Machine-learning estimates, not calculations

| Formula | Symmetry | Case | Method | Remark | Result |
|---|---|---|---|---|---|
| monoclinic HfO2 | - | Al_Hf-V_Hf pair | ML-HSE06 | - | pair binding energy (Al_Hf(-1) + v_Hf(-2) → Al_Hf–v_Hf(-3)) 0.76 eV |
| 4H-SiC | - | Sc on Si's site next to interstitial N | ML-predicted HSE06 | shallow levels aren't counted | transition level above valence band (-1/-2) 2.47 eV |
| beta-Ga2O3 | - | Fe on Ga's site next to Fe on Ga's site | surrogate HSE06 | - | fixed-charge binding energy for Fe_Ga(0) + Fe_Ga(+1) → Fe_Ga–Fe_Ga(+1) 0.13 eV |
| Al2O3 | C2/m | P on the O site paired with a O vacancy with charge 0, θ-phase | estimated r2SCAN | - | activation energy for migration 3.46 eV |
| wurtzite AlN | P63mc | As_N-Ga_Al pair | surrogate HSE06 | shallow levels aren't counted | ε(+3/+2) measured down from the conduction band edge 5.12 eV |
| quartz (SiO2) | P3221 | Ba-on-Si substitution paired with the Hf-on-Si substitution at nearest-neighbour distance | surrogate HSE06 | - | fixed-charge binding energy (q = +2) 0.85 eV |
| SiGe, ordered as zinc blende (the real alloy is random) | - | diffusing Ru interstitials in the +2 charge state | ML-predicted HSE06 | - | migration barrier 1.38 eV |
| hexagonal La2O3 | - | P on O's site next to interstitial N | ML-HSE06 | shallow levels aren't counted | depth of the +6/+4 level below the CBM 3.67 eV |
| MgO | Fm-3m | Zn on Mg's site next to interstitial vanadium (V, which isn't a vacancy) | ML-estimated HSE06 | - | binding energy Eb (Zn_Mg⁰ + vanadium_i⁰ → (Zn_Mg-vanadium_i)⁰, energy cost of separating the pair) 0.92 eV |
| zinc-blende ZnTe | - | +1 state of Hf_int | estimated HSE06 | - | rate-limiting migration barrier 1.75 eV |
| silicon | - | Bi_Si-Fe_i pair | ML-estimated HSE06 | shallow levels aren't counted | transition level above valence band (+1/0) 1.05 eV |
| bulk hexagonal BN | - | Ge at a site normally held by B adjacent to Cu occupying one B site | ML-estimated HSE06 | - | binding energy (positive if they attract) (between neutral defects) 3.2 eV |
| tetragonal ZrO2 | - | interstitial Na in the +1 charge state | ML-r2SCAN | - | activation energy for migration 1.95 eV |
| zinc-blende GaAs | - | one N atom in place of a host As atom adjacent to Ta occupying one Ga site | estimated HSE06 | shallow levels aren't counted | transition level above valence band (+2/+1) 0.37 eV |